Estimates, from a fitted model

Table. ML-estimated highest zone-center phonon frequency [meV].
LuMgTl2F7, 63.9
Li0.06Nd2Fe0.94O4, 79.3
Ba6Zn3Cl6SeO8, 85.8
Te0.9Se0.1, 20.4
P4/nmm Ce0.9Pr0.1Cu1.11As2, 27.6
GdBiO, 51.1
YAuSe4, 31.3
P-1 K2Ni(WO4)2, 119
Ni2O, 58.4
Ba3ZnPtO6, 74.6
RbPr(SO4)2, 149
BaNb3B10, 114
V2Se2Ni3O12, 122
NdCdSi2, 43.1
B0.05C6H11SeSi0.95, 410
PdCl2O4, 122